Wherever a method is named below, the value is a machine-learned estimate of what it would give, not a calculation or measurement. Some random noise has been added.

For reference, the surrogate HSE06 neutral complex binding energy for La at a site normally held by In as a nearest neighbour of an interstitial O atom in In0.5Ga0.5As, with In and Ga in alternate (001) planes (the real alloy is mostly random) is 0.8 eV.
The surrogate HSE06 prediction for the defect-defect binding energy of the first-neighbour pair formed by the Zr interstitial and the Cu interstitial in Si2N2O (Cmc21) (remark: all defects neutral) is 1.0 eV.
In this work, the defect-pair binding energy (all species neutral, positive for attraction) for an extra Ru atom between lattice sites and the S_i defect side by side in SnO at the surrogate HSE06 level is 1.01 eV.
Based on surrogate HSE06, the pair binding strength (energy by which the neutral pair lies below its separate neutral constituents) for a single Nb interstitial as a nearest neighbour of the Ru interstitial in monoclinic HfO2 is estimated at 0.4 eV.
System: SrTiO3 (I4/mcm) with one Si atom in place of a host Sr atom sitting right next to one H atom in an interstitial position; functional: surrogate HSE06; pair stabilization energy (energy saved by combining two neutral defects into a neutral complex): 2.7 eV.
For the nearest-neighbour configuration of an extra Pd atom between lattice sites and Re on the Si sublattice in SiC (P63mc), surrogate HSE06 gives the pair binding energy (energy of the isolated neutral defects minus that of the neutral pair) as about 3.18 eV.
Note that the surrogate HSE06 binding energy (separated minus paired, all defects neutral) for one Li atom in an interstitial position directly beside the Bi-on-O substitution in wurtzite BeO is 3.01 eV.
[surrogate HSE06] The binding energy for the nearest-neighbour pair of interstitial Ru and one F atom in place of a host Sb atom in GaSb (F-43m) (remark: all defects neutral) is 2.14 eV.
For a system consisting of the Fe interstitial immediately neighbouring a vacancy on the Hf sublattice in monoclinic HfO2 (remark: all defects neutral), the surrogate HSE06 defect-defect binding energy is 8.8 eV.
Here the neutral-pair binding energy for Zn on the Ga sublattice in the first coordination shell of Na at a site normally held by Ga in zinc-blende GaP is given by surrogate HSE06 as 0.7 eV.
Result for one Sc atom in place of a host Ti atom and an interstitial Co atom side by side in anatase TiO2, surrogate HSE06 level, pair stabilization energy (energy saved by combining two neutral defects into a neutral complex): 3.4 eV.
The table lists the surrogate HSE06 pairwise binding energy for an interstitial Mo atom as a nearest neighbour of Bi substituting for O in BeO (P63mc) (remark: all defects neutral) as 5.31 eV.
